These calculated values have been blurred a little, so none is exact

hafnium oxide HfO2 [#29], Hf-site Sr next to Hf-site Sr by approximate HSE06 (remark: the host may rearrange around Sr_Hf–Sr_Hf(+2)) => (+2/0) thermodynamic transition level below the conduction band edge 5.54 eV
wurtzite GaN [#186], Ga-site Sn next to Ga-site Sn by approximate HSE06 => (+2/+1) thermodynamic transition level below the conduction band edge -0.32 eV
monoclinic Ga2O3, Ga-site Li next to Ga-site Be by approximate HSE06 => (-2/-3) thermodynamic transition level below the conduction band edge 2.31 eV
cubic Y2O3 [Ia-3], interstitial H next to interstitial O by approximate HSE06 => (+1/-1) thermodynamic transition level below the conduction band edge 3.56 eV
corundum (Al2O3), Al-site Y next to O-site C by approximate HSE06 => (+1/0) thermodynamic transition level below the conduction band edge 4.78 eV
rutile SnO2 [#136], Sn-site In next to Sn-site In by approximate HSE06 => (-1/-2) thermodynamic transition level below the conduction band edge 1.47 eV
rutile GeO2 [P42/mnm], N on O's site by approximate HSE06 (remark: N_O(+5) can rearrange into a lower defect; N_O(+5) may not be converged; the host may rearrange around N_O(+4); the host may rearrange around N_O(+5)) => (+5/+4) thermodynamic transition level below the conduction band edge 3.7 eV
4H-SiC [P63mc], C on Si's site next to Cl on C's site by approximate HSE06 (remark: C_Si–Cl_C can rearrange into a lower defect) => (+1/0) thermodynamic transition level below the conduction band edge 0.22 eV